Predictions of a model fitted to DFT for materials that may not exist (not simulated directly)

When TaV6Os2N3 in I4mm, No. 107 is calculated with ML-r²SCAN, the plasma energy is 3.4 eV.
We ran ML-r²SCAN on Mg3InB2 in P3m1, No. 156 (remark: without LO-TO splitting) and found that its highest phonon wavenumber at q = 0 (without LO–TO splitting) is 716 1/cm.
We ran ML-PBEsol on Hf3Nb2Al3C in F-43m, No. 216 and found that its B0 is 153 GPa.
We ran ML-r2SCAN+rVV10 on C11H15N5S in P-1, No. 2 and found that its hole effective mass is 9 m₀.
When β-Ga2O3/β-Al0.5In0.5GaO3 on β-Al0.75Ga1.25O3(001) is calculated with an ML model of a dielectric-dependent hybrid + SOC (remark: this method failed a lab check), the band offset VBM(β-Ga2O3) − VBM(β-Al0.5In0.5GaO3) is -0.3 eV.
We ran ML-r²SCAN on neutral V_B in Mo5Pt3B in P6_3/mcm, No. 193 (B-rich growth conditions) and found that its formation enthalpy is 1.2 eV.
When amorphous Sn79Ca21 oxide is calculated with ML-r2SCAN+rVV10 (remark: a learned potential made the glass), the formation energy is -2.0 eV/atom.
We ran ML-r²SCAN on the (103) surface of Os3Ga2Ge3 in P-4n2, No. 118 and found that its ionization energy is 4.8 eV.